Estimated by a model fitted to DFT

compound & functional & remark & W_sep [J m⁻²] \\
\hline
Mo3Ga (110)/CoSn2 (101) & ML-r2SCAN+rVV10 & - & 3.28 \\
Ir (001) in contact with RuO2 (100) & ML-r2SCAN+rVV10 & this method has passed no lab check, and failed one on pairs that react & 2.89 \\
Ni3N (0001)/Si (111) & ML-r2SCAN+rVV10 & this method failed a lab check: work of separation & 3.93 \\
SrMg (100)/cubic CdSe (110) & ML-r2SCAN+rVV10 & this method failed a lab check: work of separation & 2.01 \\
Ag (111)/CaMg2As2 (0001) & ML-r2SCAN+rVV10 & this method failed a lab check: work of separation & 1.12 \\
tetragonal GeO2 (110)/CdSnP2 (100) & ML-r2SCAN+rVV10 & - & 0.87 \\
tetragonal MoO2 (100)/BaNiO3 (10-10) & ML-r2SCAN+rVV10 & this method failed a lab check: work of separation & 0.52 \\
Ag (110)/SrZn2As2 (10-11) & ML-r2SCAN+rVV10 & this method failed a lab check: work of separation & 1.17 \\
Ni (111) in contact with Sc-ended ScB2 (11−21) & ML-r2SCAN+rVV10 & this method has passed no lab check, and failed one on pairs that react & 3.1 \\
Fe3O4 (100)/Ni3Se2 (10-11) & ML-r2SCAN+rVV10 & - & 1.27 \\
PtCoO2 (0001)/CeO2 (111) & ML-r2SCAN+rVV10 & this method failed a lab check: work of separation & 2.79 \\
Pt2Ge3 (100)/PtTe (0001) & ML-r2SCAN+rVV10 & - & 1.32 \\
ZnO (11-20)/LiAlSi (110) & ML-r2SCAN+rVV10 & - & 1.47 \\
Y2C (0001)/Os (10-11) & ML-r2SCAN+rVV10 & - & 3.89 \\
Al (100)/IrSi (011) & ML-r2SCAN+rVV10 & - & 2.64 \\
Nb21S8 (100)/NbAs2 (10-1) & ML-r2SCAN+rVV10 & - & 2.56 \\